Compound, Symmetry, Method, Remark, Result
rhombohedral BeSnBi2, R-3m, ML-r²SCAN+rVV10, -, reflectance at a wavelength of 550 nm 70.7 %
orthorhombic Cu2P2O7 (copper pyrophosphate), Cmcm, ML-r²SCAN+rVV10, -, largest sphere-integrated spin magnetic moment 0.71 Bohr magnetons
rhombohedral Rb3Sc(OH)6, R-3c, ML-r²SCAN, -, energy separation between the two highest valence bands 0.001 eV
tetragonal Sr2MgW3Al4, P-4m2, ML-r²SCAN, -, imaginary dielectric function ε_2(633 nm) 21.4
tetragonal Li21Ta3BN13, P42/nmc, ML-r²SCAN, -, electron eff. mass (ab plane) 0.92 m0
hexagonal Ta4CoC2, P-6m2, ML-r²SCAN, -, interband imaginary permittivity ε″ at 1.25 eV 33.8
Cd2AsI, I-42d, ML-r²SCAN, -, E_coh 1.94 eV/atom
orthorhombic LiSc(CO3)F2, Pnma, ML-r²SCAN, -, average LO phonon energy 69.2 meV
orthorhombic BaPa2As5, Ccce, ML-r²SCAN+rVV10, "probably metallic, and in good metals electrons carry most of the heat", amorphous limit of the lattice thermal conductivity 0.549 W m⁻¹ K⁻¹
Ba3CaPd, Pm-3m, ML-r²SCAN, -, visible transmittance T_vis at a film thickness of 10 nm 57.8 %
tetragonal Sb8Y, I4/mmm, ML-r²SCAN, -, interconnect figure of merit ρλ 12.1 ×10⁻¹⁶ Ω m²
tetragonal Cs2CaI2Cl2, I4/mmm, ML-r²SCAN+rVV10 shifted to the HSE06 gap, -, ideal solar conversion efficiency of a 0.5 micron thick PV cell without phonon-assisted absorption 0.0 %